| formula | symmetry | case | functional | remark | result |
|---|---|---|---|---|---|
| ScPd on GaAs(001) | - | - | ML-DFT (r2SCAN) | - | interface energy per unit area 0.07 J m-2 |
| monoclinic C11H8Br2N4 | Cc | - | ML-hybrid DFT (HSE06) | - | predicted band gap 3.76 eV |
| orthorhombic Mg8CoPd8Pt7Au8 | Cmc21 | - | ML-DFT (r2SCAN) | - | intrinsic resistivity at 300 K 13.4 micro-ohm cm |
| CaSnO3/Ba0.5Ca0.5Zr0.75Ge0.25O3 heterojunction, strained to Sr0.5Ca0.5Zr0.75Ti0.25O3 (001) | - | - | an ML model of a dielectric-dependent hybrid+SOC | this method failed a lab check | VBM of CaSnO3 relative to Ba0.5Ca0.5Zr0.75Ge0.25O3 -0.33 eV |
| orthorhombic V2OCl4 | Pnna | - | ML-hybrid DFT (HSE06) | - | optical permittivity ε_opt 3.73 |
| Y2GaFe7Pt8 | C2/m | - | ML-DFT (r2SCAN) | - | intrinsic resistivity at 300 K 31.1 micro-ohm cm |
| YMgSn | P-62m | - | ML-DFT (r2SCAN) | - | intrinsic resistivity at 300 K 53 micro-ohm cm |
| V5Fe6Ga | Immm | (121) surface | ML-RPBE | - | energy of sulfur adsorption with the revised Perdew–Burke–Ernzerhof (RPBE) functional -2.80 eV |
| orthorhombic BaZnP14 | Pnma | (010) facet, from the bulk band edges | ML-r2SCAN+rVV10 | - | ionization potential 4.89 eV |
| tetragonal Sn (elemental tin) | I41/amd | dilute limit of Pt doping | ML-DFT (r2SCAN) | - | dissolution energy from the elemental solute -0.53 eV |
| cubic CaF2(110) covered by cubic Li2Te(110) | - | - | ML-r2SCAN+rVV10 with HSE06 band edges | - | VBM of Li2Te relative to CaF2 5.54 eV |
| HgCd2SeS2 | Cmc21 | at 300 K | ML-r2SCAN+rVV10 | - | phonon thermal conductivity of the isotopically pure crystal 0.90 W/m-K |
| amorphous Si48H37C7O8 at 2.115 g/cm³ | - | - | ML-r2SCAN+rVV10 | a learned potential made the glass | formation energy -0.21 eV atom⁻¹ |
| triclinic GeNb2CrO6 | P1 | - | ML-r2SCAN+U | without LO-TO splitting | maximum zone-center phonon frequency (no LO-TO splitting) 710 1/cm |
| cubic TiN(100)/tetragonal WO3(001) contact | - | - | ML-r2SCAN+rVV10 with HSE06 band edges | this method failed a lab check | φBn -0.75 eV |
| monoclinic SrGa2SnF8 | P2/m | - | ML-DFT (r2SCAN) | without LO-TO splitting | maximum zone-center phonon frequency (no LO-TO splitting) 492 1/cm |
| CsAcLuAgHg2Te6 | P1 | - | ML-HSE06 with spin-orbit coupling where it matters, over all directions | - | electron effective mass m* 0.35 m0 |
| CaPd5In2 | Immm | - | ML-DFT (r2SCAN) | - | bulk modulus B 106 GPa |
| monoclinic GeW2O7 | P21 | - | ML-r2SCAN+U | - | rigidity modulus 64 GPa |
| triclinic Rb2SnTe3 | P-1 | (10-2) facet | ML-r2SCAN+rVV10 | - | ionization potential 4.62 eV |
| hexagonal Y3Cu11Si4 | P63/mmc | (10-12) facet | ML-r2SCAN+rVV10 | - | work function Φ 3.92 eV |
| MgSi2O5 | Cmce | (001) surface | ML-DFT (r2SCAN) | - | surface energy σ 1.04 J m-2 |
| tetragonal Be2Zn14Co2Cu6Au7 | I4/mmm | - | ML-DFT (r2SCAN) | - | predicted band gap 0.00 eV |
| GaN | P63mc | Ga and N on each other's sites, charge: 0 | ML-DFT (r2SCAN) | - | antisite pair formation energy (nearby sites) 13.83 eV |